{"compound": "Sc3Mg4Pt2", "space_group": "C2/m, No. 12", "system": "neutral vacant Mg site (Va_{Mg}), μ_Mg at the Mg-rich limit", "method": "ML-r2SCAN meta-GGA", "defect formation energy [eV]": 1.04}
{"compound": "Sc3GaN4", "space_group": "P2/m, No. 10", "system": "neutral vacant N site (Va_{N}), μ_N at the N-rich limit", "method": "ML-r2SCAN meta-GGA", "defect formation energy [eV]": 2.17}
{"compound": "BaAuSn2As", "space_group": "Cmcm, No. 63", "system": "neutral vacant Sn site (Va_{Sn}), μ_Sn at the Sn-rich limit", "method": "ML-r2SCAN meta-GGA", "defect formation energy [eV]": 0.77}
{"compound": "BaIrAs2", "space_group": "Cmcm, No. 63", "system": "neutral vacant Ba site (Va_{Ba}), μ_Ba at the Ba-rich limit", "method": "ML-r2SCAN meta-GGA", "defect formation energy [eV]": 4.27}